Source of all values: a machine-learned model estimating the named method's output, not calculations or measurements. Some random noise has been added.

The predicted binding energy (energy cost of separating the pair) for neutral pair from neutral constituents for a Zn interstitial adjacent to a vanadium interstitial in diamond cubic Si, using ML-estimated HSE06, is about 1.2 eV.
As for a layer of Cu(111) on a substrate of TaSi2(0001) (C40 structure) with 3.8e14 C atoms per square centimetre sandwiched between them (remark: not checked against measurements), the relaxed separation work with ML-estimated r2SCAN comes out at 2.6 J/m2.
[ML-estimated r2SCAN] The relaxed work of adhesion for the Ir(001)-on-LiYF4(112) (scheelite structure) interface carrying 10.7 atoms of S per square nanometre (remark: not checked against measurements) is 0.1 J/m2.
For one Te atom in place of a host Si atom at the boundary between SiGe(001) and a film of amorphous Ti0.8B0.2O1.63N0.18 (remark: an idealized interface; a learned potential made the glass), the segregation energy per atom (most stable interface position minus a position inside the semiconductor) at the ML-estimated r2SCAN level of theory is -0.78 eV.
Note that the ML-estimated HSE06 binding energy (neutral defects, isolated defects minus complex) for Cr_{Ge}–Sn_{Si} in zinc-blende SiGe (#216, long-range-ordered alloy) is about 0.4 eV.
We consider Zr replacing Ca adjacent to N replacing F in fluorite CaF2, for which the ML-estimated HSE06 binding energy (positive if they attract) (between neutral defects) is 6.0 eV.
With the ML-estimated HSE06 functional, the binding energy (positive if they attract) (between neutral defects) for sodium substituting for silicon complexed with gallium substituting for germanium in zinc-blende Si₀.₅Ge₀.₅ (an ordered alloy) works out to 1.1 eV.
For the Zr_Ge–C_Ge complex in zincblende Si₀.₅Ge₀.₅ (an ordered alloy), the binding energy of the complex (isolated defects minus complex) for neutral pair from neutral constituents expected from ML-estimated HSE06 is 0.7 eV.
